* CuMn3Zr2 (R-3m, #166): ML-r²SCAN elastic constant (C13) 46 GPa
* Y2La3Ba (Pmm2, #25): ML-r²SCAN elastic constant (C13) 12 GPa
* Sr2VO2F5 (P-1): ML-r²SCAN elastic constant (C13) 40 GPa
* Ca5La2Ag2B3Pt2 (P3m1, #156): ML-r²SCAN elastic constant (C13) 25 GPa
* CuSr8P5 (I-4, #82): ML-r2SCAN+rVV10 elastic constant (C13) 19 GPa
* ZrN (P63/mmc): ML-r²SCAN elastic constant (C13) 146 GPa
* BiAu2Ca5 (I4/mcm, #140): ML-r²SCAN elastic constant (C13) 28 GPa
* Al3LuSi2 (P6/mmm, #191): ML-r²SCAN elastic constant (C13) 61 GPa
* VSnO4 (I4_1md, #109): ML-r2SCAN+U and HSE06 elastic constant (C13) 161 GPa
* Al15CoTb4 (R-3m, #166): ML-r²SCAN elastic constant (C13) 45 GPa
* Ti13Er3B2 (P6/mmm, #191): ML-r²SCAN elastic constant (C13) 58 GPa
* AgZnBa4 (P4/mmm, #123): ML-r²SCAN elastic constant (C13) 9 GPa